Machine-learning estimates, not calculations

P6/mmm YB2(11-20) on Fm-3m Pt(110) was studied in ML-estimated r2SCAN+rVV10, where its work of separation equals 5.35 J m-2. Within ML-estimated r2SCAN+rVV10, a Li2O(111) [Fm-3m]/CaMg2As2(0001) [P-3m1] stack is found to have a work of separation of 0.6 J m-2. an YSi(010) [Cmcm]/RuAl(100) [Pm-3m] stack was studied in ML-estimated r2SCAN+rVV10, where its work of separation equals 3.94 J m-2. Pm-3m NbIr3(100) on P21/c Pt5Se4(001) was studied in ML-estimated r2SCAN+rVV10, where its work of separation equals 2.96 J m-2. Within ML-estimated r2SCAN+rVV10, I4/mcm CoSn2(100) on I41/a CaMoO4(101) (remark: this method failed a lab check: work of separation) is found to have a work of separation of 0.53 J m-2. Within ML-estimated r2SCAN+rVV10, P42/nmc Nb4O5(201) on P213 PdGa(111) is found to have a work of separation of 2.05 J m-2. Within ML-estimated r2SCAN+rVV10, a Rh(100) [Fm-3m]/YZn(111) [Pm-3m] stack is found to have a work of separation of 4.37 J m-2. NiAl(110) on C-ended Ti3AlC(111) (antiperovskite structure) was studied in ML-estimated r2SCAN+rVV10 (remark: this method has passed no lab check, and failed one on pairs that react), where its work of separation equals 3.67 J m-2. a Co2MnSi(111) [Fm-3m]/LaH2(111) [Fm-3m] stack was studied in ML-estimated r2SCAN+rVV10, where its work of separation equals 3.24 J m-2. P-31m Ta2N(10-10) on Cmcm Ta3N5(001) was studied in ML-estimated r2SCAN+rVV10 (remark: this method failed a lab check: work of separation), where its work of separation equals 3.85 J m-2. Within ML-estimated r2SCAN+rVV10, a TmAu(111) [Pm-3m]/GeTe(11-20) [R3m] stack (remark: this method failed a lab check: work of separation) is found to have a work of separation of 2.09 J m-2. Within ML-estimated r2SCAN+rVV10, a K2HgO2(001) [I4/mmm]/NaRhO2(10-14) [R-3m] stack is found to have a work of separation of 0.42 J m-2. Within ML-estimated r2SCAN+rVV10, Pm-3m YbHg(110) on P-4m2 CdZnTe2(100) [zincblende (110)] (remark: this method failed a lab check: work of separation) is found to have a work of separation of 1.25 J m-2. Within ML-estimated r2SCAN+rVV10, a BiFeO3(11-20) [R3c]/Ca3WO6(010) [P21/c] stack is found to have a work of separation of 2.55 J m-2. a LuMg(100) [Pm-3m]/CuBSe2(101) [I-42d] stack was studied in ML-estimated r2SCAN+rVV10 (remark: this method failed a lab check: work of separation), where its work of separation equals 2.69 J m-2. Within ML-estimated r2SCAN+rVV10, an YSi2(11-20) [P6/mmm]/BaZrN2(001) [P4/nmm] stack (remark: this method failed a lab check: work of separation) is found to have a work of separation of 0.72 J m-2. Within ML-estimated r2SCAN+rVV10, a TaC(100) [Fm-3m]/Co2FeAl(110) [Fm-3m] stack is found to have a work of separation of 2.73 J m-2. Within ML-estimated r2SCAN+rVV10, a Mo3Te4(10-11) [R-3]/NbGe2(10-11) [P6222] stack is found to have a work of separation of 1.17 J m-2. Within ML-estimated r2SCAN+rVV10, a TaB2(10-12) [P6/mmm]/ScPtSb(100) [F-43m] stack (remark: this method failed a lab check: work of separation) is found to have a work of separation of 3.01 J m-2. P-3m1 PtSe2(0001) on Fm-3m Cs2PbCl6(111) was studied in ML-estimated r2SCAN+rVV10 (remark: this method failed a lab check: work of separation), where its work of separation equals 0.3 J m-2. Within ML-estimated r2SCAN+rVV10, a LaRh2(111) [Fd-3m]/SnS2(0001) [P-3m1] stack (remark: this method failed a lab check: work of separation) is found to have a work of separation of 1.89 J m-2. a CuAu3(110) [Pm-3m]/BaB2Se6(001) [Cmce] stack was studied in ML-estimated r2SCAN+rVV10 (remark: this method failed a lab check: work of separation), where its work of separation equals 0.88 J m-2. a Nb(110) [Im-3m]/LaGa2(0001) [P6/mmm] stack was studied in ML-estimated r2SCAN+rVV10, where its work of separation equals 3.4 J m-2. a Ti2O3(01-12) [R-3c]/MoO2(100) [P21/c] stack was studied in ML-estimated r2SCAN+rVV10, where its work of separation equals 3.48 J m-2.